## tetragonal Sc2ZnAs [P4/mmm, no. 123], neutral As vacancy, As-rich
ML-r²SCAN results
formation energy E_f: 3.6 eV

## CdZnSi2As4 [I-4], neutral Zn vacancy, Zn-rich
ML-r²SCAN results
formation energy E_f: 2.5 eV

## cubic Ca2N (dicalcium nitride) [Fd-3m, no. 227], neutral N vacancy, N-rich
ML-r²SCAN results
formation energy E_f: 3.2 eV

## orthorhombic Ca3Ru4Ge12 [Cmce, no. 64], neutral Ru vacancy, Ru-rich
ML-r²SCAN results
formation energy E_f: 2.2 eV

## RbPtGa2 [R-3m], neutral Pt vacancy, Pt-rich
ML-r²SCAN+rVV10 results
formation energy E_f: 2.5 eV

## orthorhombic Te3Ir4Rh2Pb3 [Pmmn, no. 59], neutral Pb vacancy, Pb-rich
ML-r²SCAN results
formation energy E_f: 1.8 eV

## HgTa2O6 [P-31m], neutral O vacancy, O-rich
ML-r²SCAN results
formation energy E_f: 3.5 eV

## Na6ZnS4 [P63mc], neutral S vacancy, S-rich
ML-r²SCAN+D4 results
formation energy E_f: 4.2 eV

## orthorhombic Al2VO4 [Cmcm, no. 63], neutral O vacancy, O-rich
ML-r²SCAN+U results
formation energy E_f: 6.5 eV

## Li3Cr6Ge2Te13 [Aea2], neutral Li vacancy, Li-rich
ML-r²SCAN+rVV10 results
formation energy E_f: 1.7 eV

## tetragonal TiRh2Ir [P4/mmm, no. 123], neutral Ti vacancy, Ti-rich
ML-r²SCAN results
formation energy E_f: 5.1 eV

## trigonal Sm3PN2 [P-3m1, no. 164], neutral N vacancy, N-rich
ML-r²SCAN results
formation energy E_f: 2.8 eV

## trigonal ScGa2Ge2 [P-3m1, no. 164], neutral Ge vacancy, Ge-rich
ML-r²SCAN results
formation energy E_f: 0.4 eV

## V3Ni4Pt2 [Immm], neutral Ni vacancy, Ni-rich
ML-r²SCAN results
formation energy E_f: 1.9 eV

## orthorhombic CaPtZn2 [Pnma, no. 62], neutral Ca vacancy, Ca-rich
ML-r²SCAN results
formation energy E_f: 2.7 eV

## orthorhombic Cs2AgNbTe4 [Fddd, no. 70], neutral Ag vacancy, Ag-rich
ML-r²SCAN+rVV10 results
formation energy E_f: 1.2 eV

## trigonal Y3MnFe8 [P-3, no. 147], neutral Fe vacancy, Fe-rich
ML-r²SCAN results
formation energy E_f: 1.7 eV

## monoclinic Tl3GdBr6 [C2, no. 5], neutral Br vacancy, Br-rich
ML-r²SCAN+rVV10 results
formation energy E_f: 3.2 eV

## tetragonal PbSiO4 [I-4, no. 82], neutral O vacancy, O-rich
ML-HSE results
formation energy E_f: 1.8 eV

## BaSr4S5 [I4/mmm], neutral S vacancy, S-rich
ML-r²SCAN results
formation energy E_f: 5.2 eV

## orthorhombic Gd3SbO7 [C222_1, no. 20], neutral Sb vacancy, Sb-rich
ML-r²SCAN results
formation energy E_f: 10.4 eV

## tetragonal Ba2GaTaO6 [I4/m, no. 87], neutral O vacancy, O-rich
ML-r²SCAN results
formation energy E_f: 6.0 eV

## hexagonal Hf4Fe7Ni24As30 [P-6, no. 174], neutral As vacancy, As-rich
ML-r²SCAN results
formation energy E_f: 1.0 eV

## monoclinic Sr6Se5S [C2/m, no. 12], neutral S vacancy, S-rich
ML-r²SCAN+rVV10 results
formation energy E_f: 5.6 eV

## trigonal MgCdZnAsP [P3m1, no. 156], neutral Cd vacancy, Cd-rich
ML-r²SCAN+rVV10 results
formation energy E_f: 1.1 eV

## tetragonal ordered Cd0.2Zn0.8Se [I-4m2, no. 119], neutral Se vacancy, Se-rich
ML-r²SCAN+rVV10 results
formation energy E_f: 3.0 eV

## tetragonal LaZn2Ge [P4/mmm, no. 123], neutral Zn vacancy, Zn-rich
ML-r²SCAN results
formation energy E_f: 0.4 eV

## cubic Ba4Cu [Pm-3m, no. 221], neutral Cu vacancy, Cu-rich
ML-r²SCAN results
formation energy E_f: 0.0 eV

## LaNp4NiB2O10 [P4/nmm], neutral La vacancy, La-rich
ML-r²SCAN+U results
formation energy E_f: 5.9 eV

## FeSb2S4 [Pnma], neutral S vacancy, S-rich
ML-r²SCAN results
formation energy E_f: 1.8 eV

## orthorhombic VSiNiPt3 [Pmm2, no. 25], neutral Ni vacancy, Ni-rich
ML-r²SCAN results
formation energy E_f: 1.0 eV

## monoclinic Ag2HgSnTeSe3 [Cm, no. 8], neutral Ag vacancy, Ag-rich
ML-r²SCAN results
formation energy E_f: 0.4 eV